{"compound": "Hf2ZrO5S", "space_group": "P2_1/c", "method": "ML-r²SCAN+rVV10", "electron effective mass [m_e]": 1.25}
{"compound": "Li2Tl2GeTe4(010) surface", "space_group": "Ibam", "method": "ML-r²SCAN+rVV10", "ionization potential [eV]": 5.00}
{"compound": "BiAlO3", "space_group": "R3c", "system": "H interstitial", "method": "an ML model of the study of a defect (r²SCAN, against HSE06's band edges)", "remark": "further charges may be stable", "defect's formation energy in mid-gap, under the growth that favours it [eV]": 0.98}
{"compound": "La7TcO12", "space_group": "R-3", "method": "ML-r²SCAN+rVV10", "hole mass [m_e]": 14.2}